AcAg₅F₈ (actinium silver fluoride) (space group I-4m2), (001) face; ML-DFT-r2SCAN; surface energy 0.39 J/m²
AlAs/Mg₀.₆₂₅Cd₀.₃₇₅S, (110) orientation, at the in-plane lattice constant of GaAs; ML-HSE06 + SOC (remark: this method failed a lab check); conduction band discontinuity ΔE_c (positive if higher in Cd₀.₃₇₅Mg₀.₆₂₅S) -0.31 eV
Ta₂RuPdSn₂ intermetallic (space group I-42d); ML-DFT-r2SCAN; electron effective mass 0.53 m0
Ti₆TaIr₅ intermetallic (space group Immm); ML-DFT-r2SCAN; ρ(300 K) 27.7 μΩ-cm
P₂Sb₂Pd₇ (space group Imm2); ML-r2SCAN+rVV10; shear modulus G 33.5 GPa
Pm-3m SrTiO3(100) on Fm-3m SnTe(110); ML-r2SCAN+rVV10 (remark: this method failed a lab check); separation work 0.49 J/m²
orthorhombic YCuS₂(001) with a TaN(10-11) (P-62m) overlayer; ML-r2SCAN+rVV10 with HSE06 band edges (remark: this method failed a lab check); E_c − E_F at the interface 0.76 eV
orthorhombic BiGaO₃(001) with a tetragonal CuAl₂(110) overlayer; ML-r2SCAN+rVV10 with HSE06 band edges (remark: this method failed a lab check); E_c − E_F at the interface 0.33 eV
In0.5625Ga0.4375As0.9375P0.0625/In0.0625Al0.9375As0.8125Sb0.1875 on GaAs(110); ML-HSE06 + SOC (remark: this method failed a lab check); conduction band discontinuity ΔE_c (positive if higher in In₀.₀₆₂₅Al₀.₉₃₇₅As₀.₈₁₂₅Sb₀.₁₈₇₅) 0.31 eV
Mg₃SSe₂ (space group P-1), (010) face; ML-r2SCAN+rVV10; VBM depth below vacuum 5.70 eV
Cu₂CdSiSeS₃ (space group Cm), nitrogen on the sulfur site; ML-DFT-HSE06 (remark: further charges may be stable); (0/-1) charge transition level above the VBM 0.59 eV
amorphous In59Pd33W8 oxide; ML-r2SCAN+rVV10 (remark: a learned potential made the glass); dens. 6.72 g/cc
OsPt/a-HfO₂; ML-DFT-r2SCAN (remark: a learned potential made the glass; this method failed a lab check); WF_eff 4.82 eV
GdNb2Zn3 (space group Pnnm), (110) surface; ML-DFT-r2SCAN; electron work function 3.80 eV
C₉H₄AtErI₂O₈ (space group P-1); ML-DFT-HSE06 (remark: 4f levels left out); predicted band-gap energy 3.11 eV
U9Ge4Mo2W (space group P-3); ML-DFT-r2SCAN; predicted band-gap energy 0.00 eV